Surrogate-model predictions

crystal, method, remark, work of separation [J/m²]
orthorhombic MgSiN₂ (120) with a tetragonal Hf₃Si₂ (111) overlayer, ML-estimated r²SCAN+rVV10, this method failed a lab check: work of separation, 2.34
cubic NaF (100) with a rhombohedral BaSnF₆ (10-10) overlayer, ML-estimated r²SCAN+rVV10, -, 0.3
monoclinic V₂O₅ (001) with an A15 Nb₃Te (111) overlayer, ML-estimated r²SCAN+rVV10, this method failed a lab check: work of separation, 3.85
cubic FeSi (110) with a β-Mo₂N (001) overlayer, ML-estimated r²SCAN+rVV10, this method failed a lab check: work of separation, 3.66
cubic DyH₂ (111) with a Heusler Co₂MnGe (111) overlayer, ML-estimated r²SCAN+rVV10, -, 2.6
hexagonal BN (0001) with a fcc Cu (100) overlayer, ML-estimated r²SCAN+rVV10, this method failed a lab check: work of separation, 0.44
cubic CsAu (100) with a CsCl-type TbZn (110) overlayer, ML-estimated r²SCAN+rVV10, this method failed a lab check: work of separation, 1.08
tetragonal Rb₂CaH₄ (001) with an orthorhombic V₂MoO₈ (010) overlayer, ML-estimated r²SCAN+rVV10, -, 0.48
trigonal Pr₂O₂Se (0001) with a C15 YRh₂ (111) overlayer, ML-estimated r²SCAN+rVV10, this method failed a lab check: work of separation, 1.74
cubic Ni₃Ge (111) with a cubic ScSb (100) overlayer, ML-estimated r²SCAN+rVV10, -, 2.22
P63/mmc Ta2GaC(0001) on P63/mmc Nb2GaC(0001), ML-estimated r²SCAN+rVV10, -, 6.18
tetragonal BaS₃ (100) with an orthorhombic CaAg (010) overlayer, ML-estimated r²SCAN+rVV10, this method failed a lab check: work of separation, 2.57
monoclinic Ta₂Se₃ (10-1) with a hexagonal Zr (10-10) overlayer, ML-estimated r²SCAN+rVV10, -, 2.1
cubic Ag₂O (110) with a cubic GaAs (110) overlayer, ML-estimated r²SCAN+rVV10, -, 1.6
R-3 CaPdF6(10-11) on R-3c InF3(10-11), ML-estimated r²SCAN+rVV10, -, 0.85
tetragonal ZnCN₂ (110) with a hexagonal Mg (0001) overlayer, ML-estimated r²SCAN+rVV10, this method failed a lab check: work of separation, 0.59
tetragonal CuGaS₂ (110) with a tetragonal MnPd (110) overlayer, ML-estimated r²SCAN+rVV10, this method failed a lab check: work of separation, 1.51
rhombohedral MgPSe₃ (0001) with a tetragonal Pt₃Ge (101) overlayer, ML-estimated r²SCAN+rVV10, this method failed a lab check: work of separation, 0.67
trigonal Ag₂F (10-10) with a fcc Pb (100) overlayer, ML-estimated r²SCAN+rVV10, -, 1.13
orthorhombic LaAsTe (001) with a rhombohedral KDyS₂ (10-14) overlayer, ML-estimated r²SCAN+rVV10, -, 0.76
tetragonal Cr₅B₃ (101) with a cubic Cu₃Au (110) overlayer, ML-estimated r²SCAN+rVV10, -, 3.89
half-Heusler YNiSb (110) with a cubic Ba₃SnO (110) overlayer, ML-estimated r²SCAN+rVV10, this method failed a lab check: work of separation, 1.03
Heusler Co₂MnSn (111) with a hexagonal Dy (0001) overlayer, ML-estimated r²SCAN+rVV10, -, 3.84
tetragonal CuAl₂ (101) with a rhombohedral Bi₄Se₃ (0001) overlayer, ML-estimated r²SCAN+rVV10, -, 0.74